B2CoPd4Si(105) surface (I4/mcm, tetragonal)
functional: ML-r²SCAN
surface energy γ: 1.50 J/m2